Values estimated by a neural network for real and hypothetical materials (not simulated directly)

ML-r2SCAN gives Ni2In3P2 in Cmcm, no. 63 an interband ε2 (3 eV) of 15.4.

ML-r2SCAN gives Ni2Hf3Ge3 in Cmcm, no. 63 an interband ε2 (3 eV) of 13.7.

ML-r2SCAN gives GaPt7Sb2 in I4/mmm, no. 139 an interband ε2 (3 eV) of 12.8.

ML-r2SCAN predicts that CaLaRh2Au4 in P4/mmm has an interband ε2 (3 eV) of 12.1.

ML-r2SCAN predicts that CoY6Se3O2 in C2/m, no. 12 has an interband ε2 (3 eV) of 5.80.

ML-r2SCAN gives Cu3In3AlTi2 in C2/m, no. 12 an interband ε2 (3 eV) of 18.1.

ML-r2SCAN predicts that Ca4AgZn3 in R-3m has an interband ε2 (3 eV) of 6.59.

ML-r2SCAN predicts that Sn4Zn3PdBa2 in P-4m2, no. 115 has an interband ε2 (3 eV) of 12.8.

ML-r2SCAN gives ZnTaZr in Aem2, no. 39 an interband ε2 (3 eV) of 14.8.

ML-r2SCAN gives Sr3Pd8Ge3 in Immm an interband ε2 (3 eV) of 9.8.

ML-r2SCAN gives Co2Li2Si4Ge in P-1, no. 2 an interband ε2 (3 eV) of 17.0.

ML-r2SCAN gives Fe2AgSe4 in Fd-3m, no. 227 an interband ε2 (3 eV) of 8.4.

ML-r2SCAN gives Ga2ZnAgY in I-4m2, no. 119 an interband ε2 (3 eV) of 13.4.

ML-r2SCAN gives Fe2CoNi2 in I4/mmm an interband ε2 (3 eV) of 16.3.

ML-r2SCAN gives ZrIr2Ag in Immm an interband ε2 (3 eV) of 21.9.

ML-r2SCAN predicts that Al4NiPtSr2 in Amm2, no. 38 has an interband ε2 (3 eV) of 9.8.

ML-r2SCAN predicts that Y2WIr3 in P63/mmc has an interband ε2 (3 eV) of 19.5.

ML-r2SCAN predicts that Zr2ScTiP3Pd2 in Pmm2 has an interband ε2 (3 eV) of 14.2.

ML-r2SCAN gives NbRh5Ag2P2 in P4/mbm, no. 127 an interband ε2 (3 eV) of 16.5.

ML-r2SCAN gives RhCu2Si in Pmm2, no. 25 an interband ε2 (3 eV) of 11.6.

ML-r2SCAN gives ordered Ta0.2Nb0.8 in C2/m, no. 12 an interband ε2 (3 eV) of 18.6.

ML-r2SCAN gives CuLaBa3As4 in Pm, no. 6 an interband ε2 (3 eV) of 7.64.

ML-r2SCAN predicts that CoRb2Te3O12 in R-3m, no. 166 has an interband ε2 (3 eV) of 0.99.

ML-r2SCAN gives CaGa2Ge8 in C2/m, no. 12 an interband ε2 (3 eV) of 22.9.

ML-r2SCAN predicts that Zn7Pd in Fm-3m, no. 225 has an interband ε2 (3 eV) of 10.4.

ML-r2SCAN gives Sn6PtMg5 in Cmmm, no. 65 an interband ε2 (3 eV) of 13.3.

ML-r2SCAN gives Pd2ZnIn in P4/mmm an interband ε2 (3 eV) of 7.53.

ML-r2SCAN predicts that Pt6Y2B in R-3m, no. 166 has an interband ε2 (3 eV) of 15.9.

ML-r2SCAN gives Y2Pd3AgGe4 in P-4m2 an interband ε2 (3 eV) of 9.4.

ML-r2SCAN gives Sr2Mo3GaAl4 in P-4m2 an interband ε2 (3 eV) of 13.7.

ML-r2SCAN gives BiIrSe2 in R-3m an interband ε2 (3 eV) of 13.4.

ML-r2SCAN predicts that PdRh6Hf5 in Immm, no. 71 has an interband ε2 (3 eV) of 15.2.